A fitted model's guesses for materials that may not exist:

With ML-DFT (r2SCAN), we obtain for ZrMn2Ru (P4/mmm) a ρλ along the worst axis of 18.6 ×10⁻¹⁶ Ω m².
Calculations on PdTmAs (Pnma) with ML-DFT (r2SCAN) yield a plasmonic quality factor −ε<sub>1</sub>/ε<sub>2</sub> at 633 nm of 0.00.
With ML-DFT (r2SCAN), we obtain for Bi<sub>2</sub>CoAlTi<sub>6</sub>U<sub>2</sub> (R3) a √⟨v_F²⟩ of 1.33 ×10⁵ m/s.
With ML-DFT (r2SCAN), we obtain for ScCa (Cmcm) an average interband dielectric loss factor ε″ over the 800–2500 nm band of 29.1.
With ML-r²SCAN+rVV10, we obtain for CaBe2Pt6SeS2 (P-1) a magnetic moment of 0.000 μB/atom.
Calculations on La<sub>2</sub>SiSn<sub>2</sub> (C2/m) with ML-DFT (r2SCAN) yield a spectral position of the reflectivity minimum of 498 nm.
With ML-DFT (r2SCAN), we obtain for Ba<sub>4</sub>NaSiS<sub>4</sub> (I-4) an A<sub>U</sub> of 0.39.
Calculations on Mo<sub>4</sub>Nb<sub>8</sub>ZnN<sub>16</sub> (P4/mmm) with ML-DFT (r2SCAN) yield a mean atomic volume of 10.7 A^3/atom.